Rough figures, taken from calculations and perturbed at random.

If you need the binding energy (positive if they attract) (C_N(0) + O_N(+1) → C_N–O_N(+1)) for the O-C pair ($\mathrm{O_{N}}$–$\mathrm{C_{N}}$) in wurtzite GaN, approximate HSE06 hybrid DFT gives about 0.15 eV.
Note that the approximate HSE06 hybrid DFT binding energy (positive if they attract) (Fermi level at mid-gap) for the N-P pair ($\mathrm{N_{i}}$–$\mathrm{P_{Si}}$) in 4H-SiC (remark: N_i can rearrange into a lower defect) is about 0.53 eV.
In the case of the Si-O pair ($\mathrm{Si_{Ga}}$–$\mathrm{O_{As}}$) in zinc-blende GaAs (F$\bar{4}$3m), the binding energy (positive if they attract) (Fermi level at mid-gap) from approximate HSE06 hybrid DFT is 0.26 eV.
When the vacancy-Ge pair ($\mathrm{Va_{O}}$–$\mathrm{Ge_{Y}}$) in cubic Y$_2$O$_3$ (remark: some electrons of Ge_Y(-2) may be the host's own) is treated with approximate r2SCAN meta-GGA, the binding energy (positive if they attract) (Ge_Y(-2) + v_O(0) → Ge_Y–v_O(-2)) is 1.70 eV.
This section concerns the H-Fe pair ($\mathrm{H_{i}}$–$\mathrm{Fe_{Ga}}$) in beta-Ga$_2$O$_3$ (C2/m), whose binding energy (positive if they attract) (Fe_Ga(+1) + H_i(+1) → Fe_Ga–H_i(+2)) in approximate HSE06 hybrid DFT is about -0.5 eV.
The approximate HSE06 hybrid DFT data give the binding energy (positive if they attract) (Fermi level at mid-gap) for the P-C pair ($\mathrm{P_{Si}}$–$\mathrm{C_{Si}}$) in beta-Si$_3$N$_4$ (P6$_3$/m) as about 0.36 eV.
We report the approximate HSE06 hybrid DFT binding energy (positive if they attract) (Ga_In(0) + H_i(+1) → Ga_In–H_i(+1)) for Ga on In's site next to interstitial H in bixbyite In2O3 (Ia-3) as about 0.35 eV.
For the binding energy (positive if they attract) (vanadium_Si(0) + F_i(+1) → vanadium_Si–F_i(+1)) of F at an interstitial site adjacent to a vanadium substitutional on Si in 4H-SiC, approximate r2SCAN meta-GGA yields about 1.24 eV.
What does approximate HSE06 hybrid DFT give for the binding energy (positive if they attract) (Fermi level at mid-gap) of the Si-N pair ($\mathrm{Si_{C}}$–$\mathrm{N_{C}}$) in C (Fd$\bar{3}$m)? about 1.55 eV.
The binding energy (positive if they attract) (F_O(0) + v_O(0) → F_O–v_O(0)) for F on O's site next to a vacancy of O in θ-Al2O3 (C2/m), according to approximate PBE0, is 0.75 eV.
We report the approximate HSE06 hybrid DFT binding energy (positive if they attract) (Fermi level at the conduction band's bottom) for the Sn-O pair ($\mathrm{Sn_{Ga}}$–$\mathrm{O_{N}}$) in wurtzite GaN as 0.8 eV.
The approximate r2SCAN meta-GGA binding energy (positive if they attract) (Cl_C(0) + P_C(+1) → Cl_C–P_C(+1)) for the P-Cl pair ($\mathrm{P_{C}}$–$\mathrm{Cl_{C}}$) in 4H-SiC (P6$_3$mc) is about -0.22 eV.
Approximate HSE06 hybrid DFT | the Ga-As pair ($\mathrm{Ga_{Si}}$–$\mathrm{As_{Si}}$) in diamond cubic Si (Fd$\bar{3}$m) | binding energy (positive if they attract) (Fermi level at mid-gap) | 0.90 eV
Note that the approximate r2SCAN meta-GGA binding energy (positive if they attract) (Ge_Si(0) + H_i(-1) → Ge_Si–H_i(-1)) for the H-Ge pair ($\mathrm{H_{i}}$–$\mathrm{Ge_{Si}}$) in c-Si is 0.09 eV.
